Approximate values from a learned model for known or invented materials (not simulated directly)

We ran ML-DFT-r2SCAN on a single Y ↔ Ir site swap in Y2MgIr2 in P4/mbm (charge: 0) and found that its site-exchange energy for two neighboring atoms is 3.37 eV.

We ran ML-DFT-r2SCAN on Tl and Sn on each other's sites in BaTl3Sn3 in Pmmn (charge: 0) and found that its site-exchange energy for two neighboring atoms is 0.15 eV.

We ran ML-DFT-r2SCAN on a single Co ↔ Si site swap in Zr2CoSi2 in C2/m (charge: 0) and found that its site-exchange energy for two neighboring atoms is 2.19 eV.

When a single Mg ↔ Cd site swap in ordered Mg0.5Cd0.5Se in Pmn21 (charge: 0) is calculated with ML-r²SCAN+rVV10, the site-exchange energy for two neighboring atoms is -0.02 eV.

When Mo and Co on each other's sites in Co2Mo2C3 in C2/m (charge: 0) is calculated with ML-DFT-r2SCAN, the site-exchange energy for two neighboring atoms is 1.57 eV.

When a single Cu ↔ Ga site swap in Mg6CuGa2 in P-62m (charge: 0) is calculated with ML-DFT-r2SCAN, the site-exchange energy for two neighboring atoms is 0.23 eV.

We ran ML-r²SCAN+rVV10 on S and Hg on each other's sites in Hg2SSe in I-42d (charge: 0) and found that its site-exchange energy for two neighboring atoms is 2.91 eV.

When Co and Si on each other's sites in Co5Si in P-3m1 (charge: 0) is calculated with ML-DFT-r2SCAN, the site-exchange energy for two neighboring atoms is -0.04 eV.

When a single Sn ↔ Ni site swap in HfTi6Ni2SnOs2 in P321 (charge: 0) is calculated with ML-DFT-r2SCAN, the site-exchange energy for two neighboring atoms is 1.02 eV.

We ran ML-DFT-r2SCAN on a single Ba ↔ Na site swap in NaBaPO4 in P3m1 (charge: 0) and found that its site-exchange energy for two neighboring atoms is 1.63 eV.

We ran ML-r²SCAN+rVV10 on a single Se ↔ Y site swap in ordered YTe2.5Se2.5 in Cmcm (charge: 0) and found that its site-exchange energy for two neighboring atoms is 2.07 eV.

We ran ML-DFT-r2SCAN on a single Cu ↔ Ta site swap in Cu3Ta2O8 in P21/c (charge: 0) and found that its site-exchange energy for two neighboring atoms is 2.15 eV.

We ran ML-DFT-r2SCAN on Cu and Ge on each other's sites in Cu6GeO4(SeO4) in I41/amd (charge: 0) and found that its site-exchange energy for two neighboring atoms is 2.44 eV.

We ran ML-DFT-r2SCAN on a single Cu ↔ Hg site swap in HgCu5O6 in C2/m (charge: 0) and found that its site-exchange energy for two neighboring atoms is 0.63 eV.

We ran ML-r²SCAN+rVV10 on a single Mo ↔ S site swap in Mo2S5 in P1 (charge: 0) and found that its site-exchange energy for two neighboring atoms is 6.74 eV.

We ran ML-DFT-r2SCAN on a single Mg ↔ Si site swap in Mg2SiO4 in I4/mmm (charge: 0) and found that its site-exchange energy for two neighboring atoms is 1.94 eV.